A fitted model's guesses for known or invented materials (not first-principles results)

| Formula | Method | Remark | Valence band offset Ev(first layer) − Ev(second layer) [eV] |
|---|---|---|---|
| In0.5625Ga0.4375As0.1875P0.75Sb0.0625/In0.0625Al0.0625Ga0.875As heterojunction grown on GaAs(001) | ML-HSE06 with spin–orbit coupling | this method failed a lab check | -0.07 |